Within ML-DFT (r2SCAN), Co₉₂Hf₅B₃ glass (remark: a learned potential made the glass) is found to have an energy of formation ΔEf of 0.06 eV atom⁻¹.
Within an ML model of a dielectric-dependent hybrid with spin–orbit coupling, Sr0.5Pb0.5ZrO3/LaInO3 on Ba0.5Pb0.5SnO3(001) (remark: this method failed a lab check) is found to have a hole barrier from Sr₀.₅Pb₀.₅ZrO₃ into LaInO₃ of 0.65 eV.
a fcc Pt(111)/monoclinic Y₂MoO₆(100) Schottky contact was studied in ML-r2SCAN+rVV10 with HSE06 band edges (remark: this method failed a lab check), where its n-type Schottky barrier height equals 1.08 eV.
Within ML-r2SCAN+rVV10, amorphous La₁₈As₃₈Se₄₄ (remark: a learned potential made the glass) is found to have an energy of formation ΔEf of -0.65 eV atom⁻¹.